A fitted model's guesses for known or invented materials (not first-principles results)

amorphous Ta90Te6Hf4 oxide was studied in ML-r²SCAN with HSE06's shift (remark: a learned potential made the glass; this method failed a lab check), where its predicted Tauc gap equals 4.6 eV.
Within ML-HSE06 + SOC, InGaAs (87.5% In)/ZnMgSe (25% Zn), pseudomorphic on InP(001) (remark: this method failed a lab check) is found to have a hole barrier from the first layer into the second of 1.6 eV.
Within ML-r²SCAN+rVV10, a-Ge54Te18S28 (at.%) (remark: a learned potential made the glass) is found to have a Young's modulus of 36 GPa.
CuMg4S5(0001) (P3m1, No. 156) was studied in ML-BEEF-vdW, on RPBE's structures, where its adsorption energy of O by BEEF-vdW equals 1.4 eV.
Ir2MnAl (P-6) was studied in ML-r2SCAN, where its plasma frequency equals 2.8 eV.
P-3m1 Ag2F(10-10) on I4/mmm RbAgO(110) was studied in ML-r²SCAN+rVV10 (remark: this method failed a lab check), where its work of separation equals 0.8 J/m².
Within ML-r²SCAN+rVV10, two-layer CdMn4P2H4Cl2 (remark: this method failed a lab check) is found to have a work of separation of 0.34 J/m².
The (11-20) surface of Ag2HfCl6 (R-3) was studied in ML-r²SCAN+D4, where its surface energy equals 0.2 J/m².
Within ML-r2SCAN, MnNiTeAsIr5 (P1, No. 1) (remark: without LO-TO splitting) is found to have a highest zone-center phonon frequency of 264 cm⁻¹.
two-layer NbTe4I was studied in ML-r²SCAN+rVV10 (remark: this method failed a lab check), where its work of separation equals 0.28 J/m².
TiZrIr (Pnma, No. 62) was studied in ML-r2SCAN, where its plasma frequency equals 2.8 eV.
Within ML-r²SCAN+rVV10 with HSE06 band edges, the Nb (100)/1L SnO junction (remark: this method failed a lab check) is found to have an electron barrier of 1.9 eV.